triclinic Ba$_9$Ra$_6$Zn$_3$Bi$_2$Te$_{10}$O$_{45}$ [P1], missing oxygen atom by ML-DD-RSH-CAM (remark: further charges may be stable) => donor level (0/+) above E$_v$ 1.78 eV
Sc5Ir4Au [P4/mmm] by ML-DFT (r2SCAN) => G 70 GPa
MgMo2S7 [P21/c], neutral Mg vacancy, Mg-rich by ML-DFT (r2SCAN) => formation energy E$_f$ 4.48 eV
BaZn(BO3)F [P-6], Ni on Zn's site by ML-r2SCAN with HSE06 band edges (remark: further charges may be stable) => acceptor level (-/0) above E$_v$ 4.81 eV